* Ga2Au2ZrLa (No. 187): ML-DFT-r2SCAN intraband plasma frequency 3.11 eV
* PdZnMg2 (P4/mmm): ML-DFT-r2SCAN intraband plasma frequency 7.75 eV